Surrogate-model predictions

{"compound": "hexagonal rhenium(0001)/rhombohedral copper aluminum oxide (01-12)", "method": "ML-predicted r2SCAN+rVV10", "remark": "this method failed a lab check: work of separation", "interfacial work of separation [J/m2]": 1.51}
{"compound": "P-6m2 WC(10-10) on R-3m RbPrSe2(10-14)", "method": "ML-predicted r2SCAN+rVV10", "remark": "this method failed a lab check: work of separation", "interfacial work of separation [J/m2]": 1}
{"compound": "C49 zirconium disilicide (021)/cubic cobalt aluminide (110)", "method": "ML-predicted r2SCAN+rVV10", "interfacial work of separation [J/m2]": 3.38}
{"compound": "rhombohedral sodium yttrium sulfide (10-14)/orthorhombic barium magnesium fluoride (010)", "method": "ML-predicted r2SCAN+rVV10", "interfacial work of separation [J/m2]": 0.78}